{"compound": "MgRuF6", "space_group": "P-31c", "method": "ML-r2SCAN meta-GGA", "longitudinal elastic wave velocity (vl) [km s⁻¹]": 4.53}
{"compound": "SrAgBiTe3", "space_group": "P21/m", "method": "ML-r²SCAN+rVV10", "longitudinal elastic wave velocity (vl) [km s⁻¹]": 2.98}